Machine-learning estimates, not calculations

{"compound": "orthorhombic PtGe2 (101) deposited on rhombohedral NaScO2 (10-14)", "method": "ML-r2SCAN+rVV10", "remark": "this method failed a lab check: work of separation", "work of separation W_sep [J m-2]": 0.89}
{"compound": "bcc Mo (111) deposited on AlB2-type YSi2 (10-10)", "method": "ML-r2SCAN+rVV10", "work of separation W_sep [J m-2]": 4.11}
{"compound": "hexagonal Ti (0001) deposited on hcp Lu (10-10)", "method": "ML-r2SCAN+rVV10", "work of separation W_sep [J m-2]": 3.34}
{"compound": "I4/mcm CoSn2(101) on P4/mmm CuAu(101)", "method": "ML-r2SCAN+rVV10", "work of separation W_sep [J m-2]": 1.97}
{"compound": "TaN (10-11) (P-6m2) deposited on CsCl-type TmTl (100)", "method": "ML-r2SCAN+rVV10", "work of separation W_sep [J m-2]": 3.33}
{"compound": "monoclinic Ga2Se3 (010) deposited on cubic Mg2Ge (110)", "method": "ML-r2SCAN+rVV10", "work of separation W_sep [J m-2]": 0.96}
{"compound": "cubic LaNi2 (111) deposited on rhombohedral Al4C3 (0001)", "method": "ML-r2SCAN+rVV10", "remark": "this method failed a lab check: work of separation", "work of separation W_sep [J m-2]": 1.68}
{"compound": "tetragonal NbPd3 (101) deposited on CsCl-type NdCd (111)", "method": "ML-r2SCAN+rVV10", "work of separation W_sep [J m-2]": 3.37}
{"compound": "rutile RuO2 (100) deposited on zinc-blende ZnTe (100)", "method": "ML-r2SCAN+rVV10", "remark": "this method failed a lab check: work of separation", "work of separation W_sep [J m-2]": 0.77}
{"compound": "cubic LuMg (110) deposited on orthorhombic Zr3AlN (021)", "method": "ML-r2SCAN+rVV10", "work of separation W_sep [J m-2]": 3.08}
{"compound": "Rh(111) on Si3N4(10−10) (β-silicon nitride structure)", "method": "ML-r2SCAN+rVV10", "remark": "this method failed its lab check", "work of separation W_sep [J m-2]": 2.75}
{"compound": "tetragonal Ta2Ni (211) deposited on cubic Si (111)", "method": "ML-r2SCAN+rVV10", "remark": "this method failed a lab check: work of separation", "work of separation W_sep [J m-2]": 4.44}